# Neural-network predictions

compound; symmetry; case; theory; remark; result
Ga2PdZr; Pnma; -; ML-r2SCAN; -; formation enthalpy -0.74 eV atom⁻¹
amorphous tantalum titanium barium oxide (Ta0.43Ti0.42Ba0.15O2.065); -; -; ML-r2SCAN+rVV10; a learned potential made the glass; Young's modulus of elasticity 87 GPa
Pt(Zn) alloy at 550 K; -; -; ML-r2SCAN; -; ΔG_seg (bulk → GB) 0.01 eV
Ir(111)/Ti-terminated Ti2SC(0001) stack; -; -; ML-r2SCAN+rVV10; this method failed a lab check; ideal work of separation 6.02 J/m^2
Pt(111) on TiO2(001) (anatase structure); -; -; ML-r2SCAN+rVV10 with HSE06 band edges; -; n-type Schottky barrier height 0.76 eV
cubic CdS(110) grown on orthorhombic Bi2MoO6(120); -; -; ML-r2SCAN+rVV10; this method failed a lab check; ideal work of separation 0.60 J/m^2
Sr3CaO4; Cmmm; Br on O's site, in the growth that favours it most; ML-r2SCAN with HSE06 band edges; further charges may be stable; E_form (EF at midgap) 0.30 eV
SbSe3Si5; Cm; (010) facet; ML-r2SCAN; -; r2SCAN-calculated hydrogen adsorption energy ΔE_H -0.64 eV
GaCrF5; Immm; -; ML-HSE06; -; high-frequency dielectric constant 2.16
Ca5LaPd2PtRh3; P21/c; -; ML-r2SCAN; -; plasma energy ħω_p 2.64 eV
Sr2ZnSbP; Cmc21; (010) surface; ML-r2SCAN+rVV10; -; VBM depth below vacuum 2.63 eV
CuZn2GaS4; P-4m2; -; ML-r2SCAN, quasi-harmonic to first order; -; αV/3 at room temperature (r2SCAN) 8.4 10⁻⁶/K